* Pbcn W2C(101) on Pnma CsPbBr3(010): ML-r2SCAN+rVV10 minimum atom–atom distance between film and substrate 2.53 angstrom
* I41/amd Sn(100) on Pmmn Cu3Ge(001): ML-r2SCAN+rVV10 minimum atom–atom distance between film and substrate 2.61 angstrom
* SrF2(110) [Fm-3m] grown on TiSi2(111) [Fddd]: ML-r2SCAN+rVV10 minimum atom–atom distance between film and substrate 1.79 angstrom
* Fm-3m Al(110) on I-42d CuInS2(101): ML-r2SCAN+rVV10 minimum atom–atom distance between film and substrate 2.26 angstrom
* Tb(10-10) [P63/mmc] grown on Zn2SnO4(010) [Imma] [spinel (110)], lattice match 2: ML-r2SCAN+rVV10 minimum atom–atom distance between film and substrate 2.10 angstrom
* TmNiSb(110) [F-43m] grown on Ba2PdF6(100) [Cmce]: ML-r2SCAN+rVV10 minimum atom–atom distance between film and substrate 2.02 angstrom
* Ni3P(110) [I-4] grown on Ba3SnO(100) [Pm-3m]: ML-r2SCAN+rVV10 minimum atom–atom distance between film and substrate 2.49 angstrom
* TiAl(101) [P4/mmm] grown on SnO2(110) [P42/mnm]: ML-r2SCAN+rVV10 minimum atom–atom distance between film and substrate 1.86 angstrom
* In6S7(001) [P21/m] grown on GeSb2Te4(0001) [R-3m], lattice match 2: ML-r2SCAN+rVV10 minimum atom–atom distance between film and substrate 3.35 angstrom
* P42/mnm MgF2(100) on Fm-3m K2Te(111), fit 2: ML-r2SCAN+rVV10 minimum atom–atom distance between film and substrate 2.56 angstrom
* Fm-3m BaSe(100) on Pnma TiSi(110): ML-r2SCAN+rVV10 minimum atom–atom distance between film and substrate 2.58 angstrom
* R-3m RbLuSe2(10-14) on F-43m GaAs(110): ML-r2SCAN+rVV10 minimum atom–atom distance between film and substrate 2.55 angstrom
* Cu3Sn(100) [Pmmn] grown on CdS(111)A [F-43m]: ML-r2SCAN+rVV10 minimum atom–atom distance between film and substrate 2.35 angstrom
* SrCl2(111) [Fm-3m] grown on GaF3(01-12) [R-3c], lattice match 2: ML-r2SCAN+rVV10 minimum atom–atom distance between film and substrate 2.27 angstrom
* BaMg2P2(10-11) [P-3m1] grown on ZnSe(110) [F-43m]: ML-r2SCAN+rVV10 minimum atom–atom distance between film and substrate 2.36 angstrom
* LaCuOS(001) [P4/nmm] grown on TiSi2(021) [Cmcm]: ML-r2SCAN+rVV10 minimum atom–atom distance between film and substrate 2.20 angstrom